A fitted model's guesses for real and hypothetical materials.

ML-r²SCAN+rVV10 run on bilayer MoOsSe4 (remark: this method failed a lab check) finished: reversible work of separation per unit interface area = 0.355 J/m²